Estimates for ideal, clean interfaces

Compound & Functional & Remark & Work of separation [J/m²] \\
\hline
R-3m Bi(0001) on Cmcm YGe3(001) & ML-estimated r2SCAN+rVV10 & - & 0.69 \\
ZrGeTe$_4$(010)/GaP(100) & ML-estimated r2SCAN+rVV10 & - & 0.3 \\
CuZn(110) in contact with NbSi$_2$(11$\bar{2}$1) & ML-estimated r2SCAN+rVV10 & this method has passed no lab check, and failed one on pairs that react & 2.81 \\
TiW(110) [bcc (110)]/TbHg(100) & ML-estimated r2SCAN+rVV10 & - & 3.13 \\
F-43m AlAs(100) on I-4 ZnIn2Se4(100) & ML-estimated r2SCAN+rVV10 & - & 2.45 \\
Rh$_2$P(110)/FeAs$_2$(001) & ML-estimated r2SCAN+rVV10 & this method failed a lab check: work of separation & 2.56 \\
VH$_2$(110)/Sb$_2$Te(0001) & ML-estimated r2SCAN+rVV10 & - & 0.86 \\
MoN(10$\bar{1}$1)/HfTe$_5$(021) & ML-estimated r2SCAN+rVV10 & - & 1.36 \\
Cr(110) on BN(110) (zinc blende structure) & ML-estimated r2SCAN+rVV10 & this method failed its lab check & 3.18 \\
I-42m Cu2CdSiTe4(103) on Pn-3m Cu2O(110) & ML-estimated r2SCAN+rVV10 & - & 1.03 \\
Cmcm HfGe2(001) on Fd-3m Si(100) & ML-estimated r2SCAN+rVV10 & this method failed a lab check: work of separation & 2.52 \\
Rh(111) on KCl(001) (rock salt structure) & ML-estimated r2SCAN+rVV10 & this method failed a lab check: a work of adhesion's change between two substrates & 0.54 \\
Fd-3m LiZn(100) on P41212 Ti5Si4(001) & ML-estimated r2SCAN+rVV10 & - & 2.39 \\
Nb$_3$Si(110)/Y$_2$Ti$_2$O$_7$(110) & ML-estimated r2SCAN+rVV10 & this method failed a lab check: work of separation & 1.78 \\
Hf(0001)/AlSb(111)A & ML-estimated r2SCAN+rVV10 & this method failed a lab check: work of separation & 2.52 \\
K$_3$P(10$\bar{1}$0)/Ge$_2$ON$_2$(100) & ML-estimated r2SCAN+rVV10 & - & 2.1 \\
R-3m CuInO2(01-12) on P-4m2 InGaAs2(100) [zincblende (110)] & ML-estimated r2SCAN+rVV10 & - & 1.2 \\
Fm-3m Rh(111) on I4/mmm WSi2(001) & ML-estimated r2SCAN+rVV10 & - & 5.24 \\
Ir(111)/Bi$_2$Ir$_2$O$_7$(111) & ML-estimated r2SCAN+rVV10 & - & 2.93 \\
CuAu(001)/NaHoS$_2$(10$\bar{1}$4) & ML-estimated r2SCAN+rVV10 & this method failed a lab check: work of separation & 1.47 \\
VIr$_3$(111)/SrZn$_2$P$_2$(0001) & ML-estimated r2SCAN+rVV10 & this method failed a lab check: work of separation & 2.29 \\
Cmm2 V2MoO8(010) on I-4 Cu2ZnSnS4(100) & ML-estimated r2SCAN+rVV10 & - & 0.32 \\
Ce(111) in contact with Al-ended Ti$_2$AlC(0001) & ML-estimated r2SCAN+rVV10 & this method has passed no lab check, and failed one on pairs that react & 2.52 \\
Pm-3m Ti3InN(100) on P4/mmm MnPd(001) & ML-estimated r2SCAN+rVV10 & - & 4.39 \\
YP(100)/YAg(100) & ML-estimated r2SCAN+rVV10 & - & 1.75 \\
MnPd(101)/Hf$_3$Te$_2$(001) & ML-estimated r2SCAN+rVV10 & - & 1.03 \\
Ibam Na3AgO2(001) on P63mc ZnO(11-20) & ML-estimated r2SCAN+rVV10 & - & 1.33 \\
Pt(110)/Cu$_2$GeSe$_3$(010) & ML-estimated r2SCAN+rVV10 & this method failed a lab check: work of separation & 2.63 \\
DyH$_2$(111)/TaSb$_2$(10$\bar{1}$) & ML-estimated r2SCAN+rVV10 & - & 1.37 \\
Pd$_{20}$Te$_7$(11$\bar{2}$0)/Hf$_3$Ge$_2$(100) & ML-estimated r2SCAN+rVV10 & - & 3.79 \\
R-3c Zr3O(10-11) on I41md TaP(103) & ML-estimated r2SCAN+rVV10 & - & 3.2 \\
CuAu(101)/RbCaF$_3$(100) & ML-estimated r2SCAN+rVV10 & this method failed a lab check: work of separation & 0.54 \\